Estimates, from a fitted model

Columns: ML-estimated Debye temperature [K]; ML-estimated coefficient of thermal conductivity [W/m·K]; ML-estimated atomic volume Ω [Å³]
Ba0.14K0.86AsO3 is 322 1.77 16.29
Ba1 Cu3 O12 Ru4 is 472 5.3 10.68
Sr0.4Sn0.6Ni0.2Te0.8 is 182 2.26 29.4
Mo0.8Pt0.2 is 355 16.7 15.41
Ge1 Nb1 S2 is 318 14.4 18.77
Co1 Cr6 Si6 is 692 5.00 12.01
Ti4Te2O is 281 1.89 17.93
Y3Si is 296 2.29 27.3
PdGe4 is 306 19.8 17.88
Ge1 Pt1 Y1 is 284 15.2 19.09
Ce0.95Sr0.05 is 134 7.9 34.2
monoclinic Ir2 Sc1 Si2 (Cc, monoclinic) is 332 19.4 14.92
La1 Os4 W1 Zr12 is 256 5.5 21.1
Mg1 O9 Sr3 Ta2 is 453 2.98 12.82
Zr2PtGe3 is 360 5.5 17.49
Co2Nb0.15Hf0.85Ga is 371 19.5 13.61